Surrogate-model predictions

Formula & System & Functional & Remark & Transition level above valence band (+2/+1) [eV] \\
\hline
monoclinic HfO2 & one O atom in place of a host Hf atom in the first coordination shell of a single Be interstitial & ML-estimated HSE06 & shallow levels aren't counted & 2.43 \\